Values estimated by a neural network for known or invented materials

With ML-RPBE, we obtain for the (210) surface of PbY4Sb3 (I4/mmm) a RPBE adsorption energy of N of 0.23 eV. Calculations on LaYPt2Ga2 (P-3m1) with ML-DFT (r2SCAN) yield an enthalpy of formation of -1.14 eV atom⁻¹. Calculations on ZnAu5Cu2 (I4/mmm) with ML-DFT (r2SCAN) yield an enthalpy of formation of -0.07 eV atom⁻¹. Calculations on P42/mmc PtS(101) on Fd-3m C(111) with ML-r2SCAN+rVV10 (remark: this method failed a lab check) yield a work per unit area to separate the interface into two free surfaces of 3.09 J/m2. Calculations on the cubic Al(111)/tetragonal PdSe(100) interface with ML-r2SCAN+rVV10 with HSE06 band edges (remark: this method failed a lab check) yield an electron injection barrier of 0.13 eV. With ML-DFT (r2SCAN), we obtain for AlZnHf (P-62m) an unscreened plasma frequency of 2.67 eV. With an ML model of a learned potential, we obtain for amorphous Ge22As15Te11Se52 a ρ of 4.32 g/cm^3. Calculations on VNa2Si4AsO12 (P21/c) with ML-r2SCAN+U yield an electron effective mass m* of 32 m₀.